Please note that all values here are machine-learned estimates of the indicated method's results, not actual calculations or measurements. Some random noise has been added.

The entry for the Cd-Pd pair (Cd_Ge–Pd_i) in Ge records the ML-predicted HSE06 binding energy (neutral pair from neutral constituents, positive = bound) as 1.47 eV.
The work of separation obtained with ML-predicted r2SCAN+rVV10 for the Cr (110)/B-terminated ScB2 (11-21) boundary decorated with an amount of Si equivalent to 0.57 ML (remark: this method has passed no lab check, and failed one on pairs that react) is 2.9 J/m².
For a complex of one vacancy and three B and one Ge on adjoining lattice sites in diamond cubic Si, the total binding energy (fully separated minus clustered, neutral charge states throughout) expected from ML-predicted HSE06 is 2.10 eV.
Turning to Na on Ga's site next to interstitial Li in zinc-blende GaP (F-43m), the ML-predicted HSE06 E_b for neutral defects (positive if bound) amounts to 2.1 eV.
Based on ML-predicted r2SCAN, the segregation energy for an interface between RuO2 and Si (110) containing interstitial N (remark: an idealized interface) is estimated at about -2.5 eV.
System: Sn on Ti's site next to Zr on Ti's site in tetragonal SrTiO3 (I4/mcm); functional: ML-predicted HSE06; pair binding energy (positive means attraction) for neutral defects: 0.3 eV.
The ML-predicted HSE06 number for the E_bind (neutral defects, energy cost of separating the pair) of interstitial Ni next to interstitial O in diamond-cubic Ge (Fd-3m) is 0.4 eV.
Next is a single Li interstitial located at the Si (001)/PtGe2 boundary (remark: an idealized interface), where ML-predicted r2SCAN puts the segregation energy (energy change on moving the dopant from inside the semiconductor to its most stable interface site) at -0.5 eV.
We consider one P atom in place of a host Si atom at the junction of Tl (hcp) and Si (001) (remark: an idealized interface), for which the ML-predicted r2SCAN minimum segregation energy (interface minus semiconductor interior, at the most favourable site) is -1.0 eV.
The ML-predicted HSE06 number for the E_bind (neutral defects, positive = bound) of a defect pair of a C interstitial and a Pt substitutional on Ga in GaAs is about 1.87 eV.
Evaluating the interfacial work of separation for an interface holding H at a coverage of 0.95 ML between Mg (0001) and W-terminated W2B (001) (remark: this method has passed no lab check, and failed one on pairs that react) with ML-predicted r2SCAN+rVV10 gives about 2.08 J/m².
For Mo (110) on TaN-terminated Ta2N (11-21) with 0.56 ML of F between them (remark: this method has passed no lab check, and failed one on pairs that react), the relaxed work of separation expected from ML-predicted r2SCAN+rVV10 is about 0.8 J/m².
Modelling a substitutional Ge atom located at the Si (111)/LaSe boundary (remark: an idealized interface) with ML-predicted r2SCAN, one finds that the interface segregation energy (referenced to the dopant inside the semiconductor, negative if the best interface site attracts it) is about -0.41 eV.
ML-predicted r2SCAN predicts the relaxed work of separation for the Ag (001)-on-PtCoO2 (01-12) interface carrying 11.6 atoms of Ti per square nanometre (remark: not checked against measurements) to be 2.32 J/m².
With exchange and correlation described by ML-predicted HSE06, the incremental binding energy (separate cluster and interstitial minus the combined complex, all neutral) for a vacant site bordered by three Se in substitutional positions in Ge with O at an interstitial site attached is 0.6 eV.
For Y3Ge5 on Si (111) with the Al-on-Si substitution at the interface (remark: an idealized interface), the ML-predicted r2SCAN solute segregation energy (energy with the dopant at its preferred interface site less that with it in the semiconductor) is -1.1 eV.
